amorphous Si₁₈Lu₁₀.₇Sr₉.₆O₆₁.₇; ML-r2SCAN (remark: a learned potential made the glass); zero-frequency dielectric constant: 9.2
amorphous Ti₁₄.₇Ta₁₂.₂Si₄.₄O₆₈.₇; an ML model of a learned potential; mass per unit volume: 5.03 g/cm3
Ta3Nb6AlInSi6 (C2/m); ML-r2SCAN; E_form: -0.56 eV per atom
Y2Zr2TaVAs4 (P1); ML-r2SCAN; plasma energy: 1.91 eV